Estimated by a model fitted to DFT

Q: What does estimated DFT-HSE06 give for antisite Si on the N sublattice adjacent to Be at an interstitial site in β-trisilicon tetranitride (P6₃/m, no. 176) (remark: shallow levels aren't counted)?
A: The (+/-) defect level below the bottom of the conduction band is 1.5 eV.

Q: What does ML-estimated DFT-HSE06 give for substitutional Y on the Hf site adjacent to interstitial Hf in m-hafnium(IV) oxide (remark: shallow levels aren't counted)?
A: The (3+/2+) defect level above the top of the valence band is 3.68 eV.